Formula & Symmetry & Method & Formation energy [eV/atom] \\
\hline
ScIn2Sb & P4/mmm & ML-r2SCAN+rVV10 & -0.40 \\
monoclinic RbNaWS$_4$ & P2$_1$/m & ML-r2SCAN+rVV10 & -1.07 \\
monoclinic Y$_2$Zr & C2/m & ML-DFT (r2SCAN) & 0.07 \\
monoclinic TiV$_2$WS$_{10}$ & P2$_1$ & ML-r2SCAN+U & -0.84 \\